Surrogate-model predictions for possibly hypothetical materials (not calculations):

Formula  Space group  Method  Interband ε2 (1.25 eV)
rhombohedral Sn<sub>22</sub>Sb<sub>7</sub>TePd<sub>5</sub>  R3m  ML-r²SCAN  47.5
YScSb2  P4/nmm  ML-r²SCAN  16.5
La3Y4AgAu3  Pmm2  ML-r²SCAN  30.1
monoclinic Ca<sub>4</sub>Cu<sub>2</sub>Sn<sub>3</sub>  C2/m  ML-r²SCAN  17.0
tetragonal Sr<sub>4</sub>Pt<sub>3</sub>Sb<sub>8</sub>  P-4m2  ML-r2SCAN+rVV10  16.7
Sc3HfMo4  R-3m  ML-r²SCAN  31.1
SrAc6Mg5  Cmmm  ML-r²SCAN  32.4
Hf3IrPt2  P4/mmm  ML-r²SCAN  22.1